Si2N2O(110) [Cmc2_1] with a SrHg(110) [Pm-3m] overlayer by ML-r2SCAN+rVV10 (remark: this method failed a lab check) => interfacial work of separation 2.1 J/m²
ScAs(100) [Fm-3m] with a Sn(110) [I4_1/amd] overlayer by ML-r2SCAN+rVV10 (remark: this method failed a lab check) => interfacial work of separation 0.8 J/m²
Co2Si(100) [Pnma] with a Rh(110) [Fm-3m] overlayer by ML-r2SCAN+rVV10 (remark: this method failed a lab check) => interfacial work of separation 5.6 J/m²
C2/m SrBi2O4(100) on Fdd2 Ag2O3(010) by ML-r2SCAN+rVV10 (remark: this method failed a lab check) => interfacial work of separation 1.1 J/m²
Ge(111) [Fd-3m] with a V2O5(001) [P2_1/m] overlayer, fit 2 by ML-r2SCAN+rVV10 (remark: this method failed a lab check) => interfacial work of separation 1.3 J/m²
ZnS(110) [F-43m] with a TlF(100) [Pbcm] overlayer by ML-r2SCAN+rVV10 (remark: this method failed a lab check) => interfacial work of separation 0.3 J/m²
FeAl6(001) [Cmcm] with a GeSb2Te4(0001) [R-3m] overlayer by ML-r2SCAN+rVV10 (remark: this method failed a lab check) => interfacial work of separation 0.9 J/m²
P42/mnm MoO2(100) on P-4m2 CdZnTe2(112) [zincblende (110)] by ML-r2SCAN+rVV10 (remark: this method failed a lab check) => interfacial work of separation 0.3 J/m²
HfSi(001) [Pnma] with a CoSi(100) [P2_13] overlayer, fit 4 by ML-r2SCAN+rVV10 (remark: this method failed a lab check) => interfacial work of separation 3.3 J/m²
AgAuF4(110) [I4/mcm] with a Fe4N(110) [Pm-3m] overlayer by ML-r2SCAN+rVV10 (remark: this method failed a lab check) => interfacial work of separation 3.3 J/m²
P-4m2 CdZnTe2(100) [zincblende (110)] on Fm-3m Mg2Ge(110), fit 2 by ML-r2SCAN+rVV10 (remark: this method failed a lab check) => interfacial work of separation 1.2 J/m²
CaP(10-10) [P-62m] with a TaRuSb(100) [F-43m] overlayer, fit 2 by ML-r2SCAN+rVV10 (remark: this method failed a lab check) => interfacial work of separation 2.1 J/m²
HfO2(101) [P4_2/nmc] with an AuZn(110) [Pm-3m] overlayer by ML-r2SCAN+rVV10 (remark: this method failed a lab check) => interfacial work of separation 0.9 J/m²
PtTe2(0001) [P-3m1] with a VB(111) [Cmcm] overlayer by ML-r2SCAN+rVV10 (remark: this method failed a lab check) => interfacial work of separation 1.4 J/m²
AgI(100) [F-43m] with a MgI2(0001) [P-3m1] overlayer by ML-r2SCAN+rVV10 (remark: this method failed a lab check) => interfacial work of separation 0.2 J/m²
P63/mmc Hf2S(0001) on Pm-3m KZnF3(100) by ML-r2SCAN+rVV10 (remark: this method failed a lab check) => interfacial work of separation 2.5 J/m²